Exercise 4. Use the fact that the ML-estimated effective mass of electrons of cesium magnesium bromide (#62) is 0.35 m_e.